Read every value below as a machine-learned estimate of what the stated method would give, not as a calculation or measurement. Some random noise has been added.

[ML-predicted DFT-HSE06] The trapping energy (energy released when the neutral cluster binds one more neutral interstitial) for the Zn interstitial attached to a vacant site bordered by one Se in substitutional positions in Si-I is about 4.68 eV.
According to ML-predicted DFT-HSE06, the binding energy Eb (neutral pair from neutral constituents, positive if bound) for H on Ge's site next to Mg on Si's site in zinc-blende SiGe (F-43m, an ordered alloy) equals 2.0 eV.
Going by ML-predicted DFT-HSE06, the total vacancy-dopant binding energy for the Sb2CV complex in Si-I (remark: all defects neutral) should be 4.08 eV.
For the binding energy (positive if they attract) (between neutral defects) for a complex of the Cu interstitial and a vacancy (Cuᵢ–V_Ge) in Ge, the ML-predicted DFT-HSE06 value is 2.69 eV.
The ML-predicted DFT-HSE06 prediction for the binding energy (positive if they attract) (between neutral defects) of a Cd-vacancy complex (V_Si–Cd_Si) in diamond cubic silicon (Fd-3m) is 2.53 eV.
Evaluating the binding energy E_b (neutral pair from neutral constituents, isolated defects minus complex) for the Cr_Si–N_Si complex in zinc-blende Si0.5Ge0.5 (ordered alloy phase) with ML-predicted DFT-HSE06 gives about 1.5 eV.
If ML-predicted DFT-HSE06 is used for the TeSn3V cluster in diamond-cubic Ge (Fd-3m) (remark: all defects neutral), the resulting total binding energy is 4.0 eV.
The binding energy of the complex (neutral pair from neutral constituents, positive if bound) for the Cu_i–Cd_Ge pair in zinc-blende GeSi (alloy with ordered site occupancy), according to ML-predicted DFT-HSE06, is 1.8 eV.
The value we adopt for the ML-predicted DFT-HSE06 stepwise interstitial binding energy of the defect in diamond-cubic Ge (Fd-3m) made by adding one Ta atom in an interstitial position to a vacancy decorated with four Mg on adjacent substitutional sites (remark: all defects neutral) is about 2.3 eV.
The entry for the As–Br complex (AsGe–BrGe) in diamond-cubic Ge records the ML-predicted DFT-HSE06 binding energy (positive if bound) for neutral pair from neutral constituents as about 1.5 eV.
Q: What is the ML-predicted DFT-HSE06 E_bind (neutral pair from neutral constituents, > 0 is attractive) for the indium-niobium pair (In_Si–Nb_Si) in Si? A: 1.7 eV.
Density functional theory with ML-predicted DFT-HSE06 puts the cumulative binding energy for a vacancy decorated with one Al and three Ga on adjacent substitutional sites in diamond-cubic Ge (Fd-3m) (remark: all defects neutral) at 2.1 eV.
The complex binding energy for neutral defects (> 0 is attractive) for the Cᵢ-Fᵢ associate in germanium (Ge), according to ML-predicted DFT-HSE06, is about 1.75 eV.
